At the ML-r2SCAN+rVV10 level, a film of tetragonal PbClF (001) on zinc-blende ZnTe (100), coincidence cell 2 shows an interface dipole Δ of -0.27 eV. At the ML-r2SCAN+rVV10 level, a film of fluorite-type NiSi2 (111) on tetragonal CuAlS2 (101) shows an interface dipole Δ of -0.29 eV. At the ML-r2SCAN+rVV10 level, F-43m ZnS(110) on C2/c BiO2(100) shows an interface dipole Δ of 1.15 eV. According to ML-r2SCAN+rVV10, a film of monoclinic AlGa3N4 (010) [wurtzite (11-20)] on rhombohedral Ba3Nb2O8 (0001) has an interface dipole Δ of 3.30 eV. At the ML-r2SCAN+rVV10 level, a film of cubic SrSe (100) on InSe (0001) [P-6m2] shows an interface dipole Δ of -0.16 eV. According to ML-r2SCAN+rVV10, a film of tetragonal SrTiN2 (001) on tetragonal WO3 (001) has an interface dipole Δ of -3.63 eV. At the ML-r2SCAN+rVV10 level, a film of tetragonal SnF4 (001) on tetragonal CuGaS2 (101) shows an interface dipole Δ of 1.81 eV. At the ML-r2SCAN+rVV10 level, a film of rhombohedral RhF3 (10-14) on cubic Rb2PbCl6 (100) shows an interface dipole Δ of 2.50 eV. At the ML-r2SCAN+rVV10 level, a film of hexagonal Mg (0001) on orthorhombic CsPbBr3 (010) shows an interface dipole Δ of -0.77 eV. According to ML-r2SCAN+rVV10, a film of trigonal BaMg2Sb2 (0001) on tetragonal Zr3GeO8 (001) has an interface dipole Δ of -0.41 eV. At the ML-r2SCAN+rVV10 level, a film of trigonal MgI2 (0001) on trigonal La2O2Se (0001), coincidence cell 3 shows an interface dipole Δ of -0.27 eV. According to ML-r2SCAN+rVV10, Cmcm ZrSi2(010) on Pa-3 PtP2(100) has an interface dipole Δ of -1.64 eV.